rhombohedral Sn<sub>2</sub>Cd<sub>3</sub>Te<sub>3</sub>Se<sub>2</sub> (space group No. 160)
functional: ML-r2SCAN+rVV10
formation energy from the elements: -0.45 eV/atom

AuLa/a-ZrO<sub>2</sub>, with 4.5 O/nm² at the interface
functional: ML-DFT (r2SCAN)
remark: a learned potential made the glass
ideal work of separation with unrelaxed surfaces: 3.77 J/m^2

monoclinic lanthanum yttrium oxide (La<sub>4</sub>Y<sub>2</sub>O<sub>9</sub>) (space group No. 14)
functional: ML-DFT (r2SCAN)
estimated bandgap energy: 4.35 eV

amorphous Si19Se50S31
functional: ML-r2SCAN with HSE06's shift
remark: a learned potential made the glass; this method failed a lab check
estimated optical band gap (Tauc): 1.94 eV

triclinic BaCa<sub>7</sub>Ti<sub>8</sub>O<sub>32</sub> (space group No. 1)
functional: ML-G0W0 with spin-orbit coupling
estimated bandgap energy: 5.37 eV

HfTa/a-SiO<sub>2</sub>
functional: ML-DFT (r2SCAN)
remark: a learned potential made the glass; this method failed a lab check
eWF: 3.78 eV

monoclinic Re<sub>2</sub>RbO<sub>4</sub>F<sub>7</sub> (space group No. 13), (001) slab
functional: ML-r2SCAN+rVV10
surface energy γ: 0.16 J/m^2

GaAs<sub>1−x</sub>Sb<sub>x</sub> (x = 0.5)/Al<sub>0.25</sub>Ga<sub>0.75</sub>As<sub>0.625</sub>Sb<sub>0.375</sub> heterojunction, strained to InP (001)
functional: ML-HSE06 + spin-orbit coupling
remark: this method failed a lab check
band offset VBM(GaAs<sub>0.5</sub>Sb<sub>0.5</sub>) − VBM(Al<sub>0.25</sub>Ga<sub>0.75</sub>As<sub>0.625</sub>Sb<sub>0.375</sub>): 0.15 eV

orthorhombic NdLiSiO<sub>4</sub> (space group No. 60), (100) slab
functional: ML-DFT (r2SCAN)
remark: 4f levels left out
IP: 5.67 eV

Mn3CuTeO8 (space group P4/mbm)
functional: ML-r2SCAN+U
bare plasma frequency ω<sub>pl</sub>: 0.93 eV

a-Nb<sub>0.73</sub>B<sub>0.16</sub>Mg<sub>0.06</sub>Lu<sub>0.05</sub>O<sub>2.2</sub>
functional: ML-r2SCAN+rVV10
remark: a learned potential made the glass
ρ: 4.19 g cm⁻³

amorphous SiO<sub>2</sub>–HfO<sub>2</sub> dielectric stack incorporating an interlayer of rubidium oxide
functional: ML-DFT (r2SCAN)
remark: a learned potential made the glass; this method failed a lab check; the HfO2 is largely crystalline
change in threshold voltage: -2.192 V